Estimated by a model fitted to DFT

[surrogate r²SCAN+rVV10] CuPN2(101)/FeGa3(001) interface: work of separation = 2.46 J/m²
[surrogate r²SCAN+rVV10] NbSb2(10-1)/WS2(0001) interface (remark: this method failed a lab check: work of separation): work of separation = 0.29 J/m²